Surrogate-model predictions

formula  space group  system  method  remark  result
2H-WS2  -  extra H atom between lattice sites next to the Zn-on-W substitution  ML-HSE06  shallow levels aren't counted  ε(0/-1) above the valence band maximum 0.11 eV
monoclinic HfO2  -  La_Hf substitutional defect with Ag on the Hf sublattice as its nearest neighbour  estimated HSE06  shallow levels aren't counted  -2/-3 level relative to the VBM 2.25 eV
α-Al2O3  R-3c  Ca on Al's site next to Cu on Al's site  ML-HSE06  shallow levels aren't counted  transition level above valence band (0/-1) 1.3 eV
hexagonal La2O3  -  Zr replacing a La atom next to an extra, interstitial Cr atom  ML-HSE06  shallow levels aren't counted  thermodynamic +2/+1 level above the valence band 3.53 eV
CaF2  Fm-3m  single Si atom replacing Ca with Ti on the Ca sublattice as its nearest neighbour  estimated HSE06  -  defect-pair binding energy for Si_Ca(+2) + Ti_Ca(0) → Si_Ca–Ti_Ca(+2) 1.06 eV
wurtzite GaN  -  complex of a Be atom at an interstitial site and a F_i interstitial  ML-HSE06  -  Fermi-level-dependent binding energy at the conduction band's bottom 1.62 eV
HfZrO4  -  Au atom at an interstitial site, q = +1, ordered ferroelectric  ML-predicted r2SCAN  -  migration barrier 1.32 eV
4H-SiC  -  boron atom occupying a carbon site next to substitutional barium on the silicon sublattice  ML-predicted HSE06  -  binding energy (positive if they attract) (B_C(-1) + Ba_Si(0) → B_C–Ba_Si(-1)) 1.21 eV
ZrO2  P42/nmc  vacancy-mediated Be_Zr (V_Zr partner) in the -6 charge state, tetragonal  ML-predicted r2SCAN  -  migration energy 2.2 eV
tetragonal SrTiO3  I4/mcm  nearest-neighbor pair of a Li atom at an interstitial site and interstitial Co  surrogate HSE06  -  binding energy, neutral complex from neutral partners 0.01 eV
rhombohedral LaAlO3  R-3c  C substituting for O paired with Re at a La site  ML-predicted HSE06  -  binding energy in the neutral charge state 2.66 eV
InGaZnO4  P2/m  boron atom occupying a gallium site paired with magnesium replacing a gallium atom, an ordered alloy  surrogate HSE06  -  stabilization energy of the pair in B_Ga(0) + Mg_Ga(0) → B_Ga–Mg_Ga(0) 0.52 eV